Estimated by a model fitted to DFT

Compound & Functional & Remark & Result \\
\hline
TaRu(101) covered by BaAg₅(101̄0) & ML-r²SCAN+rVV10 & - & work per unit area to separate the interface into two free surfaces 2.68 J/m² \\
YPd₃(111) covered by Cu(111) & ML-r²SCAN+rVV10 & - & work per unit area to separate the interface into two free surfaces 3.11 J/m² \\
LaGa₂(0001) covered by Zr₂Se(010) & ML-r²SCAN+rVV10 & - & work per unit area to separate the interface into two free surfaces 2.48 J/m² \\
Fe(110) on Bi₂O₃(1̄01) (bismite structure) & ML-r²SCAN+rVV10 & this method failed a lab check: a work of adhesion's change between two substrates & reversible work per unit area to separate the interface into two free surfaces 1.72 J/m² \\